ML-RPBE gives the (110) surface plane of AlPd2Sc [Fm-3m] an energy of oxygen adsorption with the revised Perdew–Burke–Ernzerhof (RPBE) functional of -1.43 eV.
ML-BEEF-vdW, on RPBE's structures predicts that the (111) surface of Fe3NiAs8 [P2/m] has an adsorption energy ΔE_H calculated with the BEEF-vdW functional of -0.05 eV.
an ML model of the study of adsorption in HSE06 (starting from r²SCAN's structures) gives the (101) surface plane of AlCa2Dy6Ga10Ru2 [I-4] an O adsorption energy (HSE06) of -2.17 eV.
ML-r2SCAN gives the (111) surface of NbCo2Zn [P4/mmm] an E_ad of N using r²SCAN of -1.61 eV.